Predictions of a model fitted to DFT for materials that may not exist (not simulated directly)

* BaCaIrBi intermetallic (space group F-43m): ML-r2SCAN+rVV10 mean electron effective mass 0.260 electron masses
* In0.625Al0.375As/In0.6875Ga0.3125As heterostructure, pseudomorphic on GaSb(001): ML-HSE06 with spin–orbit coupling (remark: this method failed a lab check) hole barrier from the first layer into the second -0.17 eV
* amorphous Si-Y-La-O-N (cation ratio Si:Y:La = 50:40:10, N/(N+O) = 0.23): ML-r2SCAN with HSE06's shift (remark: a learned potential made the glass; this method failed a lab check) predicted Tauc gap 4.75 eV
* AlMn/a-Al2O3: ML-r²SCAN (remark: a learned potential made the glass; this method failed a lab check) effective work function 3.71 eV
* PbTiO3/AgNbO3 heterostructure, pseudomorphic on Ba0.5Ca0.5HfO3(001): an ML model of a dielectric-dependent hybrid with spin–orbit coupling (remark: this method failed a lab check) electron barrier from the first layer into the second -0.36 eV
* Lu3Ni/a-ZrO2: ML-r²SCAN (remark: a learned potential made the glass) unrelaxed work of separation 4.62 J/m²
* Y3Zn9Si2 (yttrium zinc silicide) (space group Immm): ML-r²SCAN plasma frequency 3.93 eV
* RbAc4AuO8 (space group Cmmm): ML-r²SCAN hole mass 2.85 m_e
* amorphous Al-Y-Ca-O-N (cation ratio Al:Y:Ca = 55:25:20, N/(N+O) = 0.47): ML-r2SCAN with HSE06's shift (remark: a learned potential made the glass; this method failed a lab check) predicted Tauc gap 3.79 eV
* As (0001)/1L-ZrSe2 contact: ML-r2SCAN+rVV10 unrelaxed work of separation 0.30 J/m²
* Y3Co on amorphous SiO2: ML-r²SCAN (remark: a learned potential made the glass) unrelaxed work of separation 3.09 J/m²
* Ta4GaN2 (space group Cmcm): ML-r²SCAN plasma frequency 3.58 eV
* iridium (space group Fm-3m), single zirconium impurity atom: ML-r²SCAN heat of solution from its element -2.32 eV
* hexagonal Ti5Si3 (10-10) deposited on tetragonal InGaSb2 (001) [zincblende (100)]: ML-r2SCAN+rVV10 with HSE06 band edges (remark: this method failed a lab check) electron barrier 0.10 eV
* Cu (100)/1L-MoSi2N4 contact: ML-r2SCAN+rVV10 with HSE06 band edges (remark: this method failed a lab check) electron barrier 0.13 eV
* Y3Mg2TiIn12Ni6(170) surface (space group Cmcm): ML-RPBE adsorption energy of H by RPBE -0.44 eV
* Ca3InN3 (calcium indium nitride) (space group P21/c), one indium and one nitrogen atom with their lattice sites swapped, charge: 0: ML-r²SCAN energy to exchange two nearby atoms 5.39 eV
* amorphous Si0.63Al0.22Ca0.15Ox: ML-r2SCAN+rVV10 (remark: a learned potential made the glass) density 2.51 g/cm³
* CoSi2 (111)/1L-HfS2 contact: ML-r2SCAN+rVV10 unrelaxed work of separation 0.40 J/m²
* Na3Ga(BO3)2 (space group P1): ML-HSE06 electronic permittivity 2.40
* barium orthogermanate (space group Pnma), nitrogen dopant on an oxygen site: ML-r2SCAN with HSE06 band edges (remark: further charges may be stable) transition level above valence band (0/-1) 2.66 eV
* Y2ZrAl6GaNi2 (space group R3m): ML-r²SCAN predicted band gap 0.00 eV
* CdS0.625Te0.375/Zn0.5625Cd0.4375Se0.9375Te0.0625 heterostructure, pseudomorphic on GaSb(001): ML-HSE06 with spin–orbit coupling (remark: this method failed a lab check) electron barrier from the first layer into the second 0.11 eV
* CuFeS4 (copper iron sulfide) (space group P2/m): ML-r2SCAN+rVV10 plasma frequency 2.64 eV
* B16Se15S (space group R3m), sulfur vacancy defect: ML-r²SCAN (remark: further charges may be stable) transition level above valence band (0/-1) 1.60 eV
* YInSb8Ir7Se7 (space group C2): ML-r2SCAN+rVV10 predicted band gap 0.00 eV
* La5In2 (space group Cccm), (112) surface: ML-r²SCAN surface energy 0.80 J/m²
* SrCa2As2 (strontium calcium arsenide) (space group P-3m1): ML-r²SCAN bulk modulus 40.3 GPa
* Hf6C (hafnium carbide) (space group P-31m): ML-r²SCAN formation energy -0.29 eV per atom
* C3H8INO2(11-2) surface (space group P21/c): an ML model of the study of adsorption in HSE06+D4 (starting from r2SCAN's structures) adsorption energy of F by HSE06+D4 0.94 eV
* WTa8C (tungsten tantalum carbide) (space group P3m1): ML-r²SCAN formation energy -0.16 eV per atom
* largely disordered La3Ni/a-HfO2, interfacial oxygen 4.5 nm⁻²: ML-r²SCAN (remark: a learned potential made the glass; this method failed a lab check) effective work function 3.32 eV